Estimates, from a fitted model

Columns: ML-estimated heat of formation [eV/atom]; ML-estimated melting point [kelvin]
KSr3I7 = -1.9, 860
intermetallic YbNi [Pnma] = -0.33, 1100
terbium gallium borate (TbGa₃(BO₃)₄) = -2.7, 1500
lithium cadmium nitride LiCdN [F4̄3m] = -0.20, 1300
RuSeS [P1̄] = -0.62, 1700
intermetallic MgVCo₂ = -0.10, 1500
F₃N₈ = 0.05, 180
Cu₆As₄O₉ = -0.9, 830
Ba₆P₃W₄Cl₃O₂₁ = -2.8, 1700
PI = -0.10, 500
sodium calcium fluoride NaCaF₃ = -3.7, 1300
MoCu2 = 0.10, 1500
intermetallic Lu₄MgCo = -0.21, 1200
HoClO₃ = -1.7, 900
ErSO₄Cl = -2.5, 1200
Ce₃ScSi₂B₁₈ = -0.61, 2600
yttrium zirconate (Y₂Zr₂O₇) = -3.8, 2500
potassium thallium bromide KTlBr₄ = -1.1, 550
F₆Na₂W = -2.8, 930
K₄HoPt₂SeF₁₃ = -2.5, 880
cesium potassium magnesium chloride CsK₆Mg₃Cl₁₃ = -2.3, 880
LiSN₂ = -0.09, 500
K₃As₅Se₉ [P31m] = -0.53, 660
PCo₃ = -0.40, 1400
intermetallic TmAl₁₃ = -0.15, 1000
Ge(NaTe)₂ = -0.66, 830
Se₀.₇₈Te₀.₂₂ = -0.01, 570
ZrPb3 = -0.25, 1100
scandium silver selenide Sc₅AgSe₈ = -1.7, 1700
intermetallic Al₂Hg = -0.03, 740
Mg0.1Be0.9O = -3.1, 2000
iron(II) selenate (FeSeO₄) = -1.2, 960